ML-HSE06 hybrid DFT predicts that the (12-32) surface of Mg3TiO5 [R-3m] (from the bulk band edges) has an ionization potential of 6.73 eV.
ML-HSE06 hybrid DFT gives the tetragonal NbBS₄(112) surface [I4₁/amd, no. 141] (from the bulk band edges) an ionization potential of 6.39 eV.
ML-r2SCAN meta-GGA predicts that the triclinic ZnErNa₂Ge₂As₄(110) surface [P1̄, no. 2] (from the bulk band edges) (remark: 4f levels left out) has an ionization potential of 4.29 eV.
ML-HSE06 hybrid DFT predicts that the trigonal BeCa₂BaSi₂O₈(101̄0) surface [P3̄m1, no. 164] (from the bulk band edges) has an ionization potential of 5.55 eV.
ML-HSE06 hybrid DFT gives the monoclinic ordered AgTe₀.₅Se₁.₅(010) surface [Cc, no. 9] (from the bulk band edges) an ionization potential of 5.81 eV.
ML-r2SCAN meta-GGA gives the (0001) surface of SrMg2N2 [P-3m1] (from the bulk band edges) an ionization potential of 3.22 eV.
ML-r2SCAN meta-GGA predicts that the triclinic C₈H₉NO₄S(010) surface [P1̄, no. 2] (from the bulk band edges) has an ionization potential of 5.82 eV.
ML-r2SCAN+rVV10 predicts that the orthorhombic CrAlO₄F(012) surface [Pnma, no. 62] (from the bulk band edges) has an ionization potential of 9.28 eV.
ML-r2SCAN meta-GGA predicts that the rhombohedral WLa₆O₁₂(101̄1) surface [R3̄, no. 148] (from the bulk band edges) has an ionization potential of 5.62 eV.
ML-HSE06 hybrid DFT gives the (11-1) surface of TlSb2F7 [C2/c] (from the bulk band edges) an ionization potential of 7.63 eV.
ML-HSE06 hybrid DFT gives the orthorhombic PaLi₄Se₄(001) surface [Pmm2, no. 25] (from the bulk band edges) an ionization potential of 4.54 eV.
ML-r2SCAN meta-GGA gives the monoclinic Zr₂O₉As₂(101̄) surface [C2/m, no. 12] (from the bulk band edges) an ionization potential of 7.73 eV.
ML-HSE06 hybrid DFT predicts that the (100) surface of MgSnSiO5 [Pnma] (from the bulk band edges) has an ionization potential of 8.65 eV.
ML-r2SCAN meta-GGA predicts that the tetragonal MnZn₂PN₄(213) surface [I4̄2m, no. 121] (from the bulk band edges) has an ionization potential of 5.03 eV.
ML-HSE06 hybrid DFT gives the tetragonal FeInAs₂O₈(001) surface [I4̄m2, no. 119] (from the bulk band edges) an ionization potential of 9.41 eV.
ML-HSE06 hybrid DFT predicts that the (011̄1) surface plane of trigonal thulium oxide (Tm₂O₃) [P3̄m1, no. 164] (from the bulk band edges) (remark: 4f levels left out) has an ionization potential of 6.70 eV.